Surrogate-model predictions

Formula, Symmetry, Case, Method, Migration barrier [eV]
3C-silicon carbide, F4̄3m, "Cuᵢ diffusion, doubly positive", estimated r2SCAN, 1.87
zinc blende gallium phosphide, F4̄3m, "Naᵢ diffusion, singly positive", estimated r2SCAN, 1.06
monoclinic zirconium dioxide, P2₁/c, "Ptᵢ diffusion, net charge +4", ML-estimated r2SCAN, 3.39
rutile germania, P4₂/mnm, "Caᵢ diffusion, doubly positive", ML-predicted r2SCAN, 0.43
θ-aluminum oxide, C2/m, "Ruᵢ diffusion, doubly positive", estimated HSE06, 1.4
zinc blende boron nitride, F4̄3m, "Nbᵢ diffusion, singly positive", estimated r2SCAN, 1.79
rock salt magnesium oxide, Fm3̄m, "Seᵢ diffusion, doubly negative", estimated r2SCAN, 1.83
zinc blende cadmium telluride, F4̄3m, "Bᵢ diffusion, singly negative", ML-predicted r2SCAN, 0.77
Si, Fd-3m, "Ru migration by the interstitial mechanism, diamond-cubic, charge +2", surrogate HSE06, 1.36
zinc blende ZnTe, F4̄3m, "Wᵢ diffusion, singly positive", estimated HSE06, 1.2
bixbyite yttria, Ia3̄, "Cdᵢ diffusion, doubly positive", ML-predicted r2SCAN, 0.96
bulk 2H-molybdenum disulphide, P6₃/mmc, "Wᵢ diffusion, net charge 0", ML-estimated r2SCAN, 1.38